Estimated by a model fitted to DFT

Calculations on a vacancy of O next to interstitial Cr in Si2N2O (space group Cmc21) with estimated HSE06 hybrid DFT yield a binding energy (neutral pair from neutral constituents, energy cost of separating the pair) of 1.79 eV.

With ML-HSE06 hybrid DFT, we obtain for Si on Hf's site next to interstitial Co in HfO2 (space group Pca21) (remark: shallow levels aren't counted) a (3-/4-) defect level above the top of the valence band of 6 eV.

Calculations on the niobium-yttrium pair (Nb_Al–Y_Al) in alpha-alumina (space group R-3c, No. 167) with ML-predicted HSE06 hybrid DFT (remark: shallow levels aren't counted) yield a (+/0) defect level above the top of the valence band of 4.94 eV.

Calculations on the potassium-carbon pair (K_Si–C_i) in silicon-I with ML-estimated HSE06 hybrid DFT yield a binding energy (neutral pair from neutral constituents, energy cost of separating the pair) of 1.74 eV.

Calculations on Bi on Ge's site next to interstitial Na in diamond-cubic Ge (space group Fd-3m) with surrogate HSE06 hybrid DFT yield a binding energy (Bi_Ge (q = +1) + Na_i (q = +1) + 2 e⁻ -> (Bi_Ge-Na_i) (q = 0), energy cost of separating the pair) of 0.08 eV.

Calculations on B on Si's site next to interstitial Cu in α-quartz SiO2 (space group P3221) with surrogate HSE06 hybrid DFT yield a binding energy (B_Si (q = -1) + Cu_i (q = -1) -> (B_Si-Cu_i) (q = -2), energy cost of separating the pair) of -0.35 eV.

With ML-r2SCAN meta-GGA, we obtain for Al migration by the interstitial mechanism in HfZrO4 (space group Pc) (ordered ferroelectric, charge -1) a migration barrier of 1.49 eV.

Calculations on the carbon-tungsten pair (C_B–W_B) in hexagonal boron nitride with ML-estimated HSE06 hybrid DFT (remark: shallow levels aren't counted) yield a (3+/2+) defect level above the top of the valence band of 0.63 eV.

Calculations on S on P's site next to Ti on In's site in zinc-blende InP (space group F-43m) with estimated HSE06 hybrid DFT yield a binding energy (EF at midgap, energy cost of separating the pair) of -0.22 eV.

With ML-predicted HSE06 hybrid DFT, we obtain for the indium-sulfur pair (In_Sn–S_O) in cassiterite (tin dioxide) a binding energy (In_Sn (q = -1) + S_O (q = +6) -> (In_Sn-S_O) (q = +5), energy cost of separating the pair) of 3.15 eV.

Calculations on the oxygen-selenium pair (O_As–Se_As) in cubic gallium arsenide with estimated HSE06 hybrid DFT yield a binding energy (O_As (q = +1) + Se_As (q = +1) -> (O_As-Se_As) (q = +2), energy cost of separating the pair) of -0.15 eV.

Calculations on the nitrogen-titanium pair (N_P–Ti_Ga) in zinc-blende gallium phosphide (space group F-43m, No. 216) with ML-predicted HSE06 hybrid DFT yield a binding energy (EF at the VBM, energy cost of separating the pair) of 0.09 eV.